{"compound": "AlGaSb2Ru4", "space_group": "Fm-3m", "method": "ML-DFT-r2SCAN", "spectral reflectance R(λ) at 650 nm [%]": 48.2}
{"compound": "FeSi7AgTePd6", "space_group": "Pm", "method": "ML-DFT-r2SCAN", "spectral reflectance R(λ) at 650 nm [%]": 52.3}
{"compound": "SnTl4Ba2Ge3", "space_group": "P-4m2", "method": "ML-DFT-r2SCAN", "spectral reflectance R(λ) at 650 nm [%]": 56.0}
{"compound": "Ni4La2Ge3Sb", "space_group": "P4mm", "method": "ML-DFT-r2SCAN", "spectral reflectance R(λ) at 650 nm [%]": 44.2}